Machine-learning estimates, not calculations

- monoclinic HfO$_{2}$ in #14, Cu$_{\mathrm{i}}$–Ta$_{\mathrm{Hf}}$: ML-predicted HSE06 hybrid DFT binding energy (positive if they attract) (between neutral defects) 0.66 eV
- corundum (Al$_{2}$O$_{3}$), Sn$_{\mathrm{Al}}$–F$_{\mathrm{O}}$: estimated HSE06 hybrid DFT (remark: shallow levels aren't counted) transition level below conduction band (+2/0) 3.27 eV